Machine-learning estimates, not calculations

Calculations on ZnSe (110) grown on RuAs2 (010) with ML-estimated r2SCAN+rVV10 yield a work of separation of 1.15 J/m². Calculations on Pm-3m CoGa(110) on Pm-3m ThRh3(111) with ML-estimated r2SCAN+rVV10 yield a work of separation of 3.5 J/m². With ML-estimated r2SCAN+rVV10, we obtain for Pt2Ge3 (100) grown on YPO4 (100) (remark: this method failed a lab check: work of separation) a work of separation of 0.73 J/m². With ML-estimated r2SCAN+rVV10, we obtain for Bi (0001)/TiB (210) (remark: this method has passed no lab check, and failed one on pairs that react) a work of separation of 1.34 J/m². Calculations on SiC (100) [F-43m] grown on InGaSb2 (001) [zincblende (100)] with ML-estimated r2SCAN+rVV10 yield a work of separation of 2.56 J/m². With ML-estimated r2SCAN+rVV10, we obtain for Fm-3m Al(111) on Pm-3m ThRh3(111) a work of separation of 4.11 J/m². With ML-estimated r2SCAN+rVV10, we obtain for Ni (001)/YVO4 (110) (remark: this method failed a lab check: a work of adhesion's change between two substrates) a work of separation of 1.42 J/m². Calculations on Nb3Ge (110) grown on RbH (110) with ML-estimated r2SCAN+rVV10 (remark: this method failed a lab check: work of separation) yield a work of separation of 1.03 J/m². Calculations on Sb2Te (0001) grown on NbGa3 (001) with ML-estimated r2SCAN+rVV10 yield a work of separation of 1.29 J/m². With ML-estimated r2SCAN+rVV10, we obtain for TiTe2 (0001) grown on tetragonal MoO2 (101) a work of separation of 0.69 J/m². Calculations on Fm-3m TiN(100) on Pbam PbZrO3(011) with ML-estimated r2SCAN+rVV10 (remark: this method failed a lab check: work of separation) yield a work of separation of 1 J/m². With ML-estimated r2SCAN+rVV10, we obtain for P63/mcm Hf5Si3(10-10) on Pnma SrNbO3(010) a work of separation of 2.6 J/m². Calculations on ScGe2 (010) grown on NbAs (001) with ML-estimated r2SCAN+rVV10 yield a work of separation of 4.13 J/m². With ML-estimated r2SCAN+rVV10, we obtain for V3Sb (100) grown on TiGe2 (111) a work of separation of 3.34 J/m². Calculations on Fddd TiSi2(010) on Pnnm CaBr2(110) with ML-estimated r2SCAN+rVV10 (remark: this method failed a lab check: work of separation) yield a work of separation of 0.48 J/m². Calculations on ThTe (111) grown on TaIr3 (111) with ML-estimated r2SCAN+rVV10 yield a work of separation of 3.79 J/m². Calculations on Tl (0001)/VN (110) with ML-estimated r2SCAN+rVV10 (remark: this method has passed no lab check, and failed one on pairs that react) yield a work of separation of 1.45 J/m². With ML-estimated r2SCAN+rVV10, we obtain for CoSi (110) grown on Si (110) (remark: this method failed a lab check: work of separation) a work of separation of 2.44 J/m². Calculations on P63/mmc Hf(10-11) on F-43m InAs(110) with ML-estimated r2SCAN+rVV10 (remark: this method failed a lab check: work of separation) yield a work of separation of 2.33 J/m². With ML-estimated r2SCAN+rVV10, we obtain for Y (0001)/ε-TaN-type TaN (11−20) (remark: this method has passed no lab check, and failed one on pairs that react) a work of separation of 3.42 J/m². With ML-estimated r2SCAN+rVV10, we obtain for R-3m Bi2GeTe4(0001) on P63/mmc SrCuAs(11-20) a work of separation of 0.65 J/m². With ML-estimated r2SCAN+rVV10, we obtain for R-3m PdCoO2(0001) on Pnma PdSi(011) a work of separation of 4.3 J/m². Calculations on Zr5Si3 (10-10) grown on ThO2 (110) with ML-estimated r2SCAN+rVV10 (remark: this method failed a lab check: work of separation) yield a work of separation of 1.89 J/m². Calculations on InTe (100) grown on LiF (100) with ML-estimated r2SCAN+rVV10 (remark: this method failed a lab check: work of separation) yield a work of separation of 0.21 J/m².